ML estimates (not first-principles results)

RbInAl2Br8 [R-3]
functional: ML-r²SCAN+rVV10
distance to the next conduction band: 0.5 eV